Surrogate-model predictions

formula; functional; remark; result
hexagonal thulium(10-11) on top of tetragonal Mo3B2(201); ML-estimated r2SCAN+rVV10; -; work of separation per unit area 3.8 J m⁻²
antimony(0001)–α-cristobalite-structured silica(001) interface; ML-estimated r2SCAN+rVV10; this method failed a lab check: a work of adhesion's change between two substrates; interface separation energy 0.81 J m⁻²